The following values are all machine-learning estimates of the named functional's results, rather than calculations or measurements. Some random noise has been added.

The ML-predicted r²SCAN+rVV10 result for the interfacial work of separation (both surfaces relaxed, impurity retained by the one that binds it more strongly) of the Pt(001)/TiO$_{2}$(100) (rutile type) interface after the addition of O at an areal density of 7.4 nm^-2 (remark: this method failed a lab check: a work of adhesion's change between two substrates) is 0.5 J/m2.
With exchange and correlation described by ML-predicted DFT-HSE06, the sequential binding energy (energy with which the preformed neutral cluster holds one further neutral interstitial) for interstitial Li trapped by a monovacancy with three B substituted in its first shell in silicon is 2.0 eV.
For SrO-terminated cubic perovskite-structured SrTiO$_{3}$(001) coated with Au(111), with 4.4 atoms/nm² of S at the boundary (remark: not checked against measurements), the ML-predicted DFT-r2SCAN work of separation (relaxed, with the impurity staying on whichever surface gives the lower energy) is 0.2 J/m2.
Our ML-predicted r²SCAN+rVV10 estimate of the work of adhesion (energy per area to part the interface into relaxed surfaces, leaving the impurity where the energy is lower) for Be(0001) bonded to B-terminated aluminium diboride-structured TaB$_{2}$(0001) with O at a dose of 1.0e15 cm^-2 in between (remark: this method has passed no lab check, and failed one on pairs that react) is 1.74 J/m2.
At the ML-predicted DFT-r2SCAN level, the relaxed adhesion energy (work per area to split the interface, minimized over which surface keeps the impurity) for Sb(0001) on C-terminated ζ-Fe2N-structured W$_{2}$C(110) with an amount of O equivalent to 1.50 ML between them (remark: not checked against measurements) is 0.08 J/m2.
The entry for a chromium-for-germanium substitution adjacent to tantalum in an interstitial position in zinc-blende Si0.5Ge0.5 (ordered alloy structure) records the ML-predicted DFT-HSE06 binding energy (positive if they attract) (between neutral defects) as 2.3 eV.
ML-predicted DFT-r2SCAN | the Fe(110)/β-NaFeO2-structured MgSiN$_{2}$(100) stack with 6.2 atoms of N per square nanometre between the layers (remark: not checked against measurements) | relaxed work of separation | about 1.4 J/m2
If ML-predicted DFT-HSE06 is used for the oxygen–tantalum complex (O_i–Ta_i) in alpha-GaN, the resulting binding energy (positive if they attract) (between neutral defects) is about 4.62 eV.
Applied to Pt(111)/HfO$_{2}$($\bar{1}$11) (baddeleyite type) with Mg at 2/3 monolayer coverage between film and substrate (remark: this method failed a lab check: a work of adhesion's change between two substrates), ML-predicted r²SCAN+rVV10 gives the relaxed work of separation (cost per unit area of detaching the film, with the impurity on the more favourable face) as about 1.5 J/m2.
